Machine-learning estimates for known or invented materials (not calculations).

ML-r2SCAN run on Mg2Y contact to H-terminated diamond(100) finished: interface energy per unit area = 1.09 J m-2
ML-r2SCAN run on ZrW2 contact to Ga2AsSb(001) finished: interface energy per unit area = 0.26 J m-2
ML-r2SCAN run on LaCu2 contact to 3C-SiC(100) finished: interface energy per unit area = 1.31 J m-2
ML-r2SCAN run on RuZn3 on AlGaN2(0001) finished: interface energy per unit area = 1.31 J m-2
ML-r2SCAN run on Pd3P contact to Ge(100) finished: interface energy per unit area = 0.39 J m-2
ML-r2SCAN run on ZrZn2 contact to CdSe(10-10) finished: interface energy per unit area = -0.07 J m-2
ML-r2SCAN run on LaSe contact to SiGe(100) finished: interface energy per unit area = 0.65 J m-2
ML-r2SCAN run on Nb3Rh on InGaAs2(001) finished: interface energy per unit area = 0.49 J m-2
ML-r2SCAN run on ZrBi contact to GaN(000-1) finished: interface energy per unit area = 0.41 J m-2
ML-r2SCAN run on Rh3Te2 contact to 4H-SiC(0001) finished: interface energy per unit area = 0.70 J m-2
ML-r2SCAN run on SrSi contact to Ge(110) finished: interface energy per unit area = -0.11 J m-2
ML-r2SCAN run on Zr3Ir contact to ZnO(0001) finished: interface energy per unit area = -5.47 J m-2
ML-r2SCAN run on PdCoO2 contact to 4H-SiC(0001) finished: interface energy per unit area = -3.76 J m-2
ML-r2SCAN run on VP contact to Si(100) finished: interface energy per unit area = 1.70 J m-2
ML-r2SCAN run on V5Fe3 on InGaP2(001) finished: interface energy per unit area = 0.47 J m-2
ML-r2SCAN run on V5Si3 contact to c-BN(001) finished: interface energy per unit area = 4.24 J m-2
ML-r2SCAN run on IrSn on AlN(0001) finished: interface energy per unit area = 2.14 J m-2
ML-r2SCAN run on VNi3 on InP(001) finished: interface energy per unit area = 0.34 J m-2
ML-r2SCAN run on ZrSi contact to diamond(111) finished: interface energy per unit area = 3.11 J m-2
ML-r2SCAN run on MgRh contact to GaAs(100) finished: interface energy per unit area = 0.23 J m-2
ML-r2SCAN run on VNi3 contact to ZnO(10-10) finished: interface energy per unit area = 1.35 J m-2
ML-r2SCAN run on Hf5Sn3 contact to GaSb(110) finished: interface energy per unit area = 0.35 J m-2
ML-r2SCAN run on ZrRuSi on diamond(110) finished: interface energy per unit area = 3.89 J m-2
ML-r2SCAN run on ErSi on Ga2AsP(110) finished: interface energy per unit area = -0.41 J m-2